# Predictions of a model fitted to DFT for materials that may not exist

Within ML-r²SCAN, Zn₄Ca₂Ga₃ [C2/m, monoclinic] is found to have a spectral extent of optical hyperbolicity of 0.00 eV. Within ML-r²SCAN, AuPdMn [P4/nmm, tetragonal] is found to have a spectral extent of optical hyperbolicity of 0.00 eV. Within ML-r²SCAN, SnCu₆Sr₂P [R3̄m, rhombohedral] is found to have a spectral extent of optical hyperbolicity of 0.00 eV. Cr5B2P [I4/mcm] was studied in ML-r²SCAN, where its spectral extent of optical hyperbolicity equals 0.00 eV. Within ML-r2SCAN+rVV10, Ag₆TeS₂ [C2/m, monoclinic] is found to have a spectral extent of optical hyperbolicity of 0.00 eV. Within ML-r²SCAN, Ba₂Y₃Ge₄Pd₁₀ [P3̄1m, trigonal] is found to have a spectral extent of optical hyperbolicity of 0.00 eV. Within ML-r²SCAN, RhNi₅Ge₄ [P4/mmm, tetragonal] is found to have a spectral extent of optical hyperbolicity of 0.00 eV. Within ML-r²SCAN, Li3Ca2Ga4Ni4Pt6Au2 [P6/mmm] is found to have a spectral extent of optical hyperbolicity of 0.00 eV. Within ML-r²SCAN, Al48Zn7Cu8Ir [P3] is found to have a spectral extent of optical hyperbolicity of 0.00 eV. Within ML-r²SCAN, Cu₃Ni₂Rh [Cmmm, orthorhombic] is found to have a spectral extent of optical hyperbolicity of 0.00 eV. Al₄Pd₃MgY₂ [P4̄m2, tetragonal] was studied in ML-r²SCAN, where its spectral extent of optical hyperbolicity equals 0.00 eV. Within ML-r²SCAN, Mg15Sc3Ag14Au7 [P6/mmm] is found to have a spectral extent of optical hyperbolicity of 0.00 eV. Within ML-r²SCAN, Ga2ZnAl7 [P-4m2] is found to have a spectral extent of optical hyperbolicity of 0.00 eV. SnAg₂InY₄ [P6̄2m, hexagonal] was studied in ML-r²SCAN, where its spectral extent of optical hyperbolicity equals 0.00 eV. Au₆PdGaMg₂Li₂ [P4̄m2, tetragonal] was studied in ML-r²SCAN, where its spectral extent of optical hyperbolicity equals 0.00 eV. Cd₃Zn₇ [C2/m, monoclinic] was studied in ML-r²SCAN, where its spectral extent of optical hyperbolicity equals 0.00 eV. Within ML-r²SCAN, AgInSc₄Zr₂ [P3̄m1, trigonal] is found to have a spectral extent of optical hyperbolicity of 0.00 eV. Within ML-r²SCAN, TiV₃Hf₂ [R3̄m, rhombohedral] is found to have a spectral extent of optical hyperbolicity of 0.00 eV. Within ML-r²SCAN, Au₃Ag₄Ca₃ [Cmmm, orthorhombic] is found to have a spectral extent of optical hyperbolicity of 0.00 eV. RuVLaP₂ [I4̄m2, tetragonal] was studied in ML-r²SCAN, where its spectral extent of optical hyperbolicity equals 0.00 eV. Al₃Pd₂Mg [Cmcm, orthorhombic] was studied in ML-r²SCAN, where its spectral extent of optical hyperbolicity equals 0.00 eV. Within ML-r²SCAN, Y2Pt3Ga4Sn [P-4m2] is found to have a spectral extent of optical hyperbolicity of 0.00 eV. Pt₂LaSi₂ [P4/nmm, tetragonal] was studied in ML-r²SCAN, where its spectral extent of optical hyperbolicity equals 0.00 eV. Sn₃Rh₂Sc₃Ge [P6̄2m, hexagonal] was studied in ML-r²SCAN, where its spectral extent of optical hyperbolicity equals 0.00 eV.